Surrogate-model predictions

| compound | theory | remark | work of separation W_sep [J/m²] |
|---|---|---|---|
| B35 CoSn(101̄0)/orthorhombic Ni₃B(010) interface | estimated r²SCAN+rVV10 | - | 4.4 |
| Zr(0001) on N-ended Ti3AlN(001) (antiperovskite structure) | estimated r²SCAN+rVV10 | this method has passed no lab check, and failed one on pairs that react | 3.61 |
| orthorhombic CaAg(111)/bct In(101) interface | estimated r²SCAN+rVV10 | - | 1.5 |
| NaCl-type PaN(100)/tetragonal HfSiS(001) interface | estimated r²SCAN+rVV10 | - | 2.13 |
| cubic LaNi₂(111)/face-centered cubic Rh(111) interface | estimated r²SCAN+rVV10 | - | 3.58 |
| hexagonal close-packed Os(0001)/hexagonal Pm(0001) interface | estimated r²SCAN+rVV10 | - | 3.91 |
| trigonal Ta₂C(011̄1)/antifluorite Rh₂P(110) interface | estimated r²SCAN+rVV10 | - | 3.86 |
| Cmcm MgTi2O5(001) on P4/nmm CaHCl(001) | estimated r²SCAN+rVV10 | - | 0.28 |
| cubic NbC(100)/orthorhombic Ti₉Se₂(010) interface | estimated r²SCAN+rVV10 | - | 2.33 |
| Fm-3m ThSe(100) on P42/mnm ZnF2(101) | estimated r²SCAN+rVV10 | this method failed a lab check: work of separation | 1.18 |
| hexagonal Ru(0001)/rhombohedral KErS₂(0001) interface | estimated r²SCAN+rVV10 | this method failed a lab check: work of separation | 0.45 |
| Pm-3m PdCu3(100) on Fd-3m C(100) | estimated r²SCAN+rVV10 | this method failed a lab check: work of separation | 4.08 |
| orthorhombic Ni₂Si(100)/antifluorite Ir₂P(110) interface | estimated r²SCAN+rVV10 | - | 3.57 |
| rock-salt NbN(100)/cubic Mo₃Ge(100) interface | estimated r²SCAN+rVV10 | - | 3.07 |
| Pnma IrSi(010) on Im-3m Cr(111) | estimated r²SCAN+rVV10 | - | 3.98 |
| rhombohedral BaGeF₆(011̄2)/ferroelectric orthorhombic HfO₂(110) interface | estimated r²SCAN+rVV10 | - | 1.67 |
| Fm-3m ThN(100) on F-43m CdS(100) | estimated r²SCAN+rVV10 | this method failed a lab check: work of separation | 1.56 |
| tetragonal Sr₂Nb₅O₉(001)/orthorhombic BiInO₃(110) interface | estimated r²SCAN+rVV10 | this method failed a lab check: work of separation | 1.16 |
| D03-ordered Fe₃Al(110)/SiO₂(100) (I4̄2d) interface | estimated r²SCAN+rVV10 | this method failed a lab check: work of separation | 2.43 |
| tetragonal CuAu(110)/cubic RuAl(100) interface | estimated r²SCAN+rVV10 | - | 3.63 |
| tetragonal Mo₂N(100)/tetragonal Pb₂ZrTiO₆(110) [perovskite (100)] interface | estimated r²SCAN+rVV10 | this method failed a lab check: work of separation | 2.68 |
| cubic LaS(100)/trirutile-type MgTa₂O₆(100) interface | estimated r²SCAN+rVV10 | this method failed a lab check: work of separation | 1.09 |
| hexagonal Ru₇B₃(0001)/Td-TaIrTe₄(001) interface | estimated r²SCAN+rVV10 | - | 2.03 |
| cubic TaN(100)/body-centered cubic Li(100) interface | estimated r²SCAN+rVV10 | - | 1.62 |